All results below come from a machine-learned surrogate that estimates what the named method would give; none is a calculation or measurement. Some random noise has been added.

Applied to La at a site normally held by Si next to the Ga_Si substitutional defect in SiGe, ordered as zinc blende (the real alloy is random), ML-predicted HSE06 gives the association energy (energy released on pairing, with all species neutral) as 0.80 eV.
With the ML-predicted r2SCAN functional, the work of separation after relaxation for a layer of Au(111) on a substrate of HfO2(-111) (baddeleyite structure) with Cl at a coverage of 0.58 ML sandwiched between them (remark: not checked against measurements) works out to about 0.25 J/m².
Note that the ML-predicted r2SCAN segregation energy (minimum dopant energy over interface sites minus its energy within the semiconductor) for an interface between Zr5Si3 and Si(111) containing the As_Si substitutional defect (remark: an idealized interface) is -1.2 eV.
ML-predicted r2SCAN separation energy per unit area (after relaxation, impurity kept on the side that minimizes the energy) for the Cr(110)/Pd2Si(10-11) (Fe2P structure) boundary decorated with 9.4 N atoms per square nanometre (remark: not checked against measurements): 1.50 J/m².
Using ML-predicted HSE06, we find that the neutral complex binding energy for the Ni_Ge substitutional defect in the first coordination shell of C at an interstitial site in SiGe, ordered as zinc blende (the real alloy is random) is 2.4 eV.
Our ML-predicted r2SCAN estimate of the relaxed interfacial work of separation for the Mg(0001)/B-ended MgB2(0001) (aluminium diboride structure) interface with 0.86 ML of F (remark: not checked against measurements) is about 3.8 J/m².
The entry for the nearest-neighbour configuration of one Co atom in place of a host Hf atom and interstitial Mn in monoclinic HfO2 records the ML-predicted HSE06 complex binding energy (sum of the two neutral formation energies minus that of the neutral pair) as about 6.0 eV.
Modelling the Ag(111)/ZrO2(001) (tetragonal zirconia structure) stack with Cl impurities at 1.2e15 cm⁻² between the layers (remark: not checked against measurements) with ML-predicted r2SCAN, one finds that the relaxed work of separation (impurity left on the energetically preferred surface) is 0.2 J/m².
The entry for the 1NN complex of the P-on-O substitution with Bi at a site normally held by O in anatase TiO2 records the ML-predicted HSE06 binding energy (neutral pair relative to its separate neutral parts, positive if bound) as about 1.59 eV.
For the amorphous Sn0.6Zn0.4O1.6/Si(001) heterointerface hosting an interstitial O atom (remark: an idealized interface; a learned potential made the glass), ML-predicted r2SCAN gives the segregation energy per dopant atom as -1.62 eV.
Here the neutral complex binding energy for a defect pair in Al2O3 (C2/m) with Hf on the Al sublattice next to the Ni-on-Al substitution is given by ML-predicted HSE06 as 0.5 eV.
